README: all listed values are machine-learned estimates of what the stated method would give and should not be cited as calculations or measurements. Some random noise has been added.

According to ML-estimated HSE06, the sequential binding energy (energy with which the preformed neutral cluster holds one further neutral interstitial) for a single H interstitial attached to the vacancy-centred Zn4V cluster in silicon equals 1.98 eV.
For one As atom in place of a host Zn atom and Sb on the Te sublattice in adjacent positions in the ZnTe lattice, ML-estimated HSE06 gives the pair stabilization energy (energy saved by combining two neutral defects into a neutral complex) as 2.2 eV.
ML-estimated r2SCAN predicts the work of separation (relaxed, with the impurity staying on whichever surface gives the lower energy) for RuAl(110)/CrB-type TaB(111) with 12.8 atoms of C per square nanometre between film and substrate (remark: not checked against measurements) to be 2.7 J/m².
For a system consisting of the Mn_i defect at the Si(001) face beneath a layer of Mo3Ga (remark: an idealized interface), the ML-estimated r2SCAN best-site segregation energy (interface minus semiconductor interior) is -2.8 eV.
In the case of Sb(0001) on Al2O3(100) (β-gallia structure) with Cl impurities at 2.0e14 cm⁻² trapped beneath the film (remark: this method failed a lab check: a work of adhesion's change between two substrates), the relaxed separation work from ML-estimated r2SCAN+rVV10 is 0.39 J/m2.
For the neutral complex binding energy for the Y-on-Sc substitution with the Si-on-O substitution as its nearest neighbour in bixbyite Sc2O3, the ML-estimated HSE06 value is -0.5 eV.
The value we adopt for the ML-estimated r2SCAN interface segregation energy (lowest-energy interface site minus semiconductor bulk site) of substitutional Zn at the buried interface of TaNi2-covered Si(111) (remark: an idealized interface) is -2.1 eV.
The ML-estimated r2SCAN interfacial segregation energy for an interstitial Li atom at the HfN (rock salt)/Si(110) interface (remark: an idealized interface) is -0.5 eV.
System: Zn at a site normally held by Ce directly beside an empty O lattice site in CeO2; functional: ML-estimated HSE06; binding energy (energy released when two neutral defects form a neutral pair): about 2.91 eV.
Note on Co at a site normally held by Si with substitutional Zr on the Si site as its nearest neighbour in SiGe, ordered as zinc blende (the real alloy is random) (remark: all defects neutral): defect-defect binding energy with ML-estimated HSE06 is 1.21 eV.
Question: For interstitial Ni at the plane of contact between amorphous Ga2O3 and Si3Ge(001) (remark: an idealized interface; a learned potential made the glass), what is the interface segregation energy in ML-estimated r2SCAN? Answer: about -0.2 eV.
